Properties predicted by machine learning for real and hypothetical materials (not calculations):

When amorphous indium yttrium oxide (In0.8Y0.2O1.5) is calculated with ML-DFT (r2SCAN) (remark: a learned potential made the glass), the DC dielectric constant is 17.
We ran ML-DFT (r2SCAN) on amorphous MgZrSiOx (Mg:Zr:Si = 57:36:7) (remark: a learned potential made the glass) and found that its DC dielectric constant is 15.